Surrogate-model predictions for materials that may not exist (not first-principles results)

[ML-r²SCAN+D3] amorphous Ge₀.₃₄Si₀.₁₁Sb₀.₁₃Te₀.₃₂Se₀.₁ (remark: a learned potential made the glass): ΔE_form = 0.0 eV per atom
[ML-RPBE] Ag₁₃Ga₃ (space group Amm2), (100) surface: adsorption energy of atomic oxygen at the GGA-RPBE level = 1.0 eV
[ML-DFT-r2SCAN] Zr5Ga3S (space group P63/mcm): shear elastic modulus = 80 GPa
[ML-DFT-r2SCAN] amorphous Al55As37Sr8 oxynitride with 8% N (remark: a learned potential made the glass): ΔE_form = -2.6 eV per atom
[ML-r²SCAN+rVV10] Ba₂GaTe₄As₃S₁₂ (space group P1̄): shear elastic modulus = 10 GPa
[ML-HSE06+SOC] Si₀.₉₆₈₇₅Ge₀.₀₃₁₂₅/AlP heterojunction, (001) orientation, at the in-plane lattice constant of Si₀.₅Ge₀.₅ (remark: this method failed a lab check): VBO (first layer − the second layer) = 0.7 eV
[ML-r²SCAN with hybrid band edges] amorphous Ti0.8Ga0.2O1.9 on monolayer WSe2 (remark: a learned potential made the glass; this method failed a lab check): conduction band offset (CBO, the insulator minus the semiconductor) = -0.2 eV
[ML-DFT-r2SCAN] KB₅O₈ (space group P2₁/c): mh* = 11 mₑ
[ML-RPBE] Sc₆PdCu₅ (space group Cmmm), (100) surface: adsorption energy of atomic oxygen at the GGA-RPBE level = -2.8 eV
[ML-r²SCAN+U] Li₂Al₂V₆CrSbO₁₇ (space group C2/m) (remark: without LO-TO splitting): highest phonon wavenumber at q = 0 (without LO–TO splitting) = 744 cm-1
[ML-r²SCAN with HSE06's shift] amorphous zirconium tantalum titanium oxynitride (Ta/(Zr+Ta+Ti) = 0.28, Ti/(Zr+Ta+Ti) = 0.25, N/(N+O) = 0.09) (remark: a learned potential made the glass; this method failed a lab check): predicted Tauc bandgap Eg = 3.9 eV
[ML-DFT-r2SCAN] LiBaInO₃ (space group P2₁/m), Ba and In on each other's sites, charge: 0: formation energy of a close antisite pair = 2.6 eV
[ML-r²SCAN+rVV10] amorphous Ga₀.₁₆Te₀.₅₄S₀.₃ (remark: a learned potential made the glass): E = 23 GPa
[ML-DFT-r2SCAN] Ag₃ZnF₅ (space group Cm): electron effective mass m* = 0.5 mₑ
[ML-r²SCAN+rVV10 with HSE06 band edges] Sn(100) on HfSiO4(101) (zircon structure): electron Schottky barrier = 3.5 eV
[ML-DFT-r2SCAN] amorphous Fe44Ga37B19 (remark: a learned potential made the glass): gravimetric density = 7.2 g/cc
[ML-DFT-r2SCAN] LuIrIn (space group P6̄2m), (101̄2) surface: r²SCAN ΔE_ads(O) = -1.6 eV
[ML-r²SCAN+rVV10] two-layer ZrI₂Br₂ (bulk space group 12) (remark: this method failed a lab check): ideal work of separation = 0.19 J m-2
[an ML model of the study of a defect (r²SCAN+rVV10, against HSE06's band edges)] uzonite (tetraarsenic pentasulfide), Na interstitial (Naᵢ) (remark: further charges may be stable): defect formation energy (DFE) with EF at the center of the band gap, under defect-favoring growth conditions = 0.7 eV
[ML-r²SCAN+rVV10] Y₅Co₁₀Ge₅As₂P₃ (space group I4mm), (103) surface: work function = 4.1 eV
[ML-r²SCAN+rVV10] Zn2BeSe3 (space group Imm2), (112) surface: E_surf = 0.6 J m-2
[ML-r²SCAN+U] Ni2CoSi3(VO4)6 (space group P1): mh* = 15 mₑ
[ML-DFT-r2SCAN] KPrMo₂S₈ (space group I4̄), (114) surface: E_surf = 0.3 J m-2
[ML-HSE06+SOC] In₀.₈₁₂₅Ga₀.₁₈₇₅As₀.₀₆₂₅P₀.₉₃₇₅/In₀.₅Al₀.₀₆₂₅Ga₀.₄₃₇₅As heterojunction, (001) orientation, at the in-plane lattice constant of Zn₀.₇₅Cd₀.₂₅Se (remark: this method failed a lab check): VBO (first layer − the second layer) = -0.4 eV
[ML-DFT-HSE06] Pr2ZrS5 (space group Pnma): high-frequency dielectric constant = 7.6
[ML-r²SCAN+U+rVV10] TlNi2CO3(AsO4) (space group R-3): shear elastic modulus = 30 GPa
[ML-DFT-r2SCAN] Ba₄YbF₁₀ (space group I4/mmm): ħω_p = 0.6 eV
[an ML model of a dielectric-dependent hybrid+SOC] β-Al₀.₇₅Ga₁.₂₅O₃/β-In₀.₅Ga₁.₅O₃ heterojunction, (2̄01) orientation, at the in-plane lattice constant of β-Al₀.₅In₀.₅GaO₃ (remark: this method failed a lab check): VBO (first layer − the second layer) = -0.2 eV
[ML-r²SCAN+rVV10 with HSE06 band edges] film of R3̄m KYS₂(101̄4) on F4̄3m AlP(110): VBO (film − the substrate) = -0.7 eV
[ML-DFT-PBEsol] CoCuAl₃ (space group P3m1): electron-phonon resistivity at 300 K = 8 micro-ohm cm
[ML-r²SCAN with HSE06 band edges] Al₄SnO₇ (space group Pmn2₁), Al-on-Sn antisite (Al_Sn) (remark: further charges may be stable): (0/+) donor level above the valence band = 3.2 eV
[ML-r²SCAN+rVV10 with HSE06 band edges] Fm3̄m Al(110)/P3̄m1 Ba₃MgNb₂O₉(011̄1) interface (remark: this method failed a lab check): electron Schottky barrier = 0.4 eV